{"compound": "Ru(0001) in contact with KBr(001)", "method": "ML-r²SCAN+rVV10 with HSE06 band edges", "Schottky barrier to the conduction band [eV]": 2.2}
{"compound": "Al(111) in contact with rutile-type GeO2(100)", "method": "ML-r²SCAN+rVV10 with HSE06 band edges", "Schottky barrier to the conduction band [eV]": -0.1}
{"compound": "Zn(0001) on LaScO3(001) (orthorhombic perovskite structure)", "method": "ML-r²SCAN+rVV10 with HSE06 band edges", "Schottky barrier to the conduction band [eV]": 2.3}
{"compound": "Rh(001) in contact with NaCl(001)", "method": "ML-r²SCAN+rVV10 with HSE06 band edges", "Schottky barrier to the conduction band [eV]": 2.7}
{"compound": "CuAu(101) in contact with NaCl(110)", "method": "ML-r²SCAN+rVV10 with HSE06 band edges", "Schottky barrier to the conduction band [eV]": 3.0}
{"compound": "Ir(001) in contact with BaO(110)", "method": "ML-r²SCAN+rVV10 with HSE06 band edges", "Schottky barrier to the conduction band [eV]": 1.0}
{"compound": "Fe(110) in contact with corundum-type In2O3(01−12)", "method": "ML-r²SCAN+rVV10 with HSE06 band edges", "Schottky barrier to the conduction band [eV]": -0.5}
{"compound": "Cu(001) in contact with Hf-ended SrHfO3(010)", "method": "ML-r²SCAN+rVV10 with HSE06 band edges", "Schottky barrier to the conduction band [eV]": 2.4}
{"compound": "Ga(010) on Y2Si2O7(111) (thortveitite structure)", "method": "ML-r²SCAN+rVV10 with HSE06 band edges", "Schottky barrier to the conduction band [eV]": 2.4}
{"compound": "Ru(0001) in contact with CeO2(110)", "method": "ML-r²SCAN+rVV10 with HSE06 band edges", "Schottky barrier to the conduction band [eV]": 0.8}
{"compound": "TiN(001) in contact with zinc blende-type SiC(110)", "method": "ML-r²SCAN+rVV10 with HSE06 band edges", "Schottky barrier to the conduction band [eV]": 0.6}
{"compound": "Nb(110) in contact with LaGaO3(120)", "method": "ML-r²SCAN+rVV10 with HSE06 band edges", "Schottky barrier to the conduction band [eV]": 1.7}